Values estimated by a neural network for real and hypothetical materials (not first-principles results)

compound, method, unrelaxed work of separation [J/m²]
1L-WSe₂ on a VTe₂ electrode, ML-r²SCAN+rVV10, 0.29